Every entry in this file is a machine-learned estimate of what the listed functional would return, not a calculated or measured result. Some random noise has been added.

The surrogate HSE06 number for the E_bind (neutral pair from neutral constituents, positive means attraction) of the Ba-W pair (Ba_B–W_i) in h-BN (P63/mmc, no. 194) is 5.5 eV.
When Sb on P's site next to interstitial C in zinc-blende GaP (F-43m) is treated with surrogate HSE06, the complex binding energy for neutral defects (> 0 is attractive) is about 0.3 eV.
Within surrogate HSE06, the binding energy (> 0 is attractive) for neutral defects for La on Cu's site next to interstitial F in Cu2O (Pn-3m) comes to about 2.8 eV.
Evaluating the pairing energy for neutral pair from neutral constituents (positive = bound) for a scandium–copper defect pair (Sc_i–Cu_Be) in wurtzite beryllium oxide (P63mc) with surrogate HSE06 gives about 7.3 eV.
With exchange and correlation described by surrogate HSE06, the complex binding energy (energy cost of separating the pair) for neutral pair from neutral constituents for interstitial W adjacent to substitutional Ta on the Ga site in GaN is 0.79 eV.
For the carbon-tellurium pair (Cᵢ–Te_O) in ceria (CeO₂) (Fm-3m), we find the surrogate HSE06 pair binding energy (energy cost of separating the pair) for neutral defects to be about 0.4 eV.
Property: binding energy (positive if they attract) (between neutral defects); system: a B–Cu defect pair (B_Cd–Cu_i) in zinc blende cadmium telluride (F-43m); surrogate HSE06 value: -0.1 eV.
The surrogate HSE06 number for the E_b (> 0 is attractive) for neutral pair from neutral constituents of the Feᵢ–Se_N complex in wurtzite AlN is about 0.2 eV.
If you need the binding energy (positive means attraction) for neutral defects for La on Zr's site next to interstitial Ti in ZrSiO4 (I41/amd), surrogate HSE06 gives 5.7 eV.
Within the surrogate HSE06 approximation, the binding energy (neutral pair from neutral constituents, energy cost of separating the pair) for a complex of Ba substituting for Zr and a missing O atom in HfZrO4 (hafnium zirconate) (Pc, modeled as an ordered alloy) takes the value 6.5 eV.
In surrogate HSE06, the association energy for neutral pair from neutral constituents (> 0 is attractive) associated with a S$_\text{i}$-Se$_\text{C}$ pair in 4H-silicon carbide (P6$_{3}$mc) is 2.4 eV.
